Surrogate-model predictions

- monoclinic ZrO2 [P21/c], W_Zr-H_i pair: ML-estimated HSE06 (remark: shallow levels aren't counted) ε(+1/0) measured down from the conduction band edge 1.59 eV
- 4H-SiC, nearest-neighbour pair of a single N atom replacing C and Zn on the C sublattice: ML-HSE06 (remark: shallow levels aren't counted) depth of the +2/+1 level below the CBM 2.92 eV
- baddeleyite-type HfO2, complex of a V_Hf vacancy and an extra, interstitial N atom: ML-predicted HSE06 (remark: shallow levels aren't counted) E_C − ε(-5/-7) 1.36 eV
- C [Fd-3m], O substituting for C paired with a Cr atom at an interstitial site: ML-predicted HSE06 (remark: shallow levels aren't counted) transition level below conduction band (+1/0) 2.82 eV
- alpha-quartz SiO2, Y substituting for Si and Sb on the Si sublattice on neighbouring sites: ML-estimated HSE06 (remark: shallow levels aren't counted) transition level below conduction band (0/-2) 2.22 eV
- wurtzite BeO, Br_O substitutional defect immediately neighbouring one C atom in place of a host Be atom: ML-HSE06 (remark: shallow levels aren't counted) transition level below conduction band (+1/-1) 3.45 eV